Estimated by a model fitted to DFT

Within estimated HSE06, Sb on Al's site next to Ti on Al's site in wurtzite AlN (P63mc) (remark: shallow levels aren't counted) is found to have a transition level ε(2−/−) measured from the VBM of 5.52 eV. The (O_P–Si_P) defect complex in zinc-blende indium phosphide was studied in ML-predicted HSE06, where its binding energy (neutral defects, energy cost of separating the pair) equals 1.56 eV. Br on O's site next to Nb on Si's site in alpha-quartz SiO2 (P3221) was studied in estimated HSE06, where its binding energy (Fermi level at the conduction band minimum, energy cost of separating the pair) equals 0.49 eV. Within ML-estimated HSE06, the (Be_In–O_i) defect complex in IGZO (InGaZnO4) (P2/m) (modeled as an ordered alloy) is found to have a binding energy ((Be_In–O_i)′ formed from Be_In′ + O_i×, energy cost of separating the pair) of 0.65 eV. Within ML-estimated HSE06, the complex formed by boron on the zinc site and chlorine in an interstitial position in zinc-blende ZnS is found to have a binding energy ((B_Zn–Cl_i)• formed from B_Zn• + Cl_i×, energy cost of separating the pair) of 0.67 eV. The (As_Ga–Mo_Ga) defect complex in monoclinic gallium oxide was studied in surrogate HSE06 (remark: shallow levels aren't counted), where its transition level ε(0/+) measured down from the CBM equals 0.98 eV. Within ML-HSE06, the (P_Se–C_i) defect complex in 2H-tungsten diselenide is found to have a binding energy ((P_Se–C_i)× formed from P_Se′ + C_i•, energy cost of separating the pair) of 1.15 eV. Within ML-estimated HSE06, the (Li_Al–Zr_Al) defect complex in theta-alumina (C2/m) is found to have a binding energy ((Li_Al–Zr_Al)× formed from Li_Al′ + Zr_Al•, energy cost of separating the pair) of 0.83 eV. Within ML-estimated HSE06, Li on Zr's site next to Si on Zr's site in monoclinic ZrO2 (P21/c) (remark: shallow levels aren't counted) is found to have a transition level ε(0/+) measured from the VBM of 0.8 eV. The (As_Si–N_Si) defect complex in 4H-silicon carbide was studied in ML-estimated HSE06, where its binding energy ((As_Si–N_Si)• formed from As_Si• + N_Si×, energy cost of separating the pair) equals 0.25 eV. Ca migration by the interstitial mechanism in ZrSiO4 (I41/amd) (zircon-type, charge +2) was studied in ML-r2SCAN, where its migration barrier equals 0.28 eV. Within ML-predicted HSE06, the (Ti_Mg–Fe_i) defect complex in rock-salt magnesium oxide is found to have a binding energy (Fermi level in the middle of the gap, energy cost of separating the pair) of -0.14 eV.